Calculated results with some random noise added

approximate r2SCAN meta-GGA run on tetragonal TiO2 (P4_2/mnm), diffusion of interstitial nitrogen, rutile, q=+3 finished: migration barrier (in all three dimensions) = 1.47 eV